Properties predicted by machine learning for possibly hypothetical materials

Within ML-HSE, triclinic C28H26Cl6N4Pt [#2] is found to have an estimated energy band gap of 2.82 eV.
triclinic SrYMnTiO6 [#1] was studied in ML-HSE, where its estimated energy band gap equals 2.23 eV.
Within ML-HSE, triclinic Rb2ZnSnSe4 [#1] is found to have an estimated energy band gap of 2.73 eV.
trigonal Y4O2Te3F2 [#164] was studied in ML-HSE, where its estimated energy band gap equals 1.64 eV.
monoclinic Ag6Ge6Te3Ru3S20 [#4] was studied in ML-G0W0 with spin-orbit coupling, where its estimated energy band gap equals 1.51 eV.
monoclinic Y3GaAg4Te2O6 [#5] was studied in ML-GW (G0W0@r2SCAN), where its estimated energy band gap equals 1.80 eV.
Within ML-HSE, triclinic C14H32Gd2O28 [#2] is found to have an estimated energy band gap of 5.57 eV.
Tl2CoGeO4 [Pc] was studied in ML-HSE, where its estimated energy band gap equals 2.94 eV.
Within ML-HSE, LiCdPO4 [Pnma] is found to have an estimated energy band gap of 5.16 eV.
Within ML-HSE, PdZr7W16O64 [R3] is found to have an estimated energy band gap of 3.27 eV.
Within ML-HSE, tetragonal Nd2TeO5 [#87] (remark: 4f levels left out) is found to have an estimated energy band gap of 3.19 eV.
orthorhombic K2CdBr3Cl [#71] was studied in ML-HSE, where its estimated energy band gap equals 3.85 eV.
Within ML-DD-r2SCANH with spin-orbit coupling, trigonal ordered Mg0.8Cd0.2Se [#156] is found to have an estimated energy band gap of 3.24 eV.
Within ML-HSE, monoclinic Cs3OF [#15] is found to have an estimated energy band gap of 2.38 eV.
Within ML-HSE, TaSbO5 [C2] is found to have an estimated energy band gap of 4.19 eV.
triclinic Na3SrB5O10 [#2] was studied in ML-HSE, where its estimated energy band gap equals 6.32 eV.